# Learned estimates of DFT results for real and hypothetical materials

Within ML-HSE06 + SOC, the ZnxCd1−xSe (x = 0.375)/GaAs1−xSbx (x = 0.5625) heterojunction grown on In0.75Al0.25As(001) (remark: this method failed a lab check) is found to have a band offset CBM(GaAs0.4375Sb0.5625) − CBM(Zn0.375Cd0.625Se) of 0.24 eV.
the crystalline NbAlN2/a-HfSiO4 interface, interfacial oxygen 2 nm⁻² was studied in ML-r2SCAN meta-GGA (remark: a learned potential made the glass), where its rigid work of separation equals 2.78 J/m2.
Ca3Mn2Y3Zn16 (P4/mmm, #123) was studied in ML-r2SCAN meta-GGA, where its heat of formation equals -0.26 eV per atom.
Within ML-r2SCAN+rVV10 with HSE06 band edges, Fm-3m Al(111) on I41/amd ScVO4(101) (remark: this method failed a lab check) is found to have an electron injection barrier of 0.29 eV.
amorphous In0.45Zn0.28Ga0.24Zr0.03Ox was studied in ML-r2SCAN+rVV10 (remark: a learned potential made the glass), where its volumetric mass density equals 6.15 g/cm3.
amorphous Fe–W–B–P (59 at.% Fe, 13 at.% W, 11 at.% B and 17 at.% P) was studied in ML-r2SCAN meta-GGA (remark: a learned potential made the glass; the modulus is about 15% above a fully relaxed glass's), where its Young's modulus equals 164 GPa.
Ga7Si7Ni9Pd9 (P1) was studied in ML-DFT (PBEsol), where its estimated bandgap energy equals 0.00 eV.
the orthorhombic Zn2SnO4(010) [spinel (110)]/orthorhombic BaCu2Se2(101) interface was studied in ML-r2SCAN+rVV10 (remark: this method failed a lab check), where its work of separation equals 1.42 J/m2.
the crystalline V3AlN4/a-Al2O3 interface was studied in ML-r2SCAN meta-GGA (remark: a learned potential made the glass; this method failed a lab check), where its effective work function equals 3.61 eV.
Within ML-r2SCAN with HSE06 band edges, a Cr-for-Mg substitution in Mg3O6Te (R-3, #148) (remark: further charges may be stable) is found to have a donor level (0/+1) above Ev of 3.87 eV.
Within ML-r2SCAN meta-GGA, the Co3Pt/a-HfSiO4 interface (remark: a learned potential made the glass) is found to have a rigid work of separation of 1.06 J/m2.
Within ML-r2SCAN meta-GGA, a dilute Sc dopant in Mn (P4132, #213) is found to have a solution energy E_sol (elemental solute reference) of 0.10 eV.
the Dy2PtSi2Sn4 (101) surface (I4/mmm, #139) was studied in ML-r2SCAN meta-GGA, where its γ_surf equals 0.73 J/m2.
the NNb4 (001) surface (C2/m, #12) was studied in ML-r2SCAN meta-GGA, where its work function equals 4.16 eV.
In2MgO2 (P42/mnm, #136) was studied in ML-r2SCAN+rVV10, where its heat of formation equals -1.64 eV per atom.
amorphous Si56K39Te5 oxide was studied in ML-r2SCAN+rVV10 (remark: a learned potential made the glass), where its per-atom formation energy equals -2.70 eV per atom.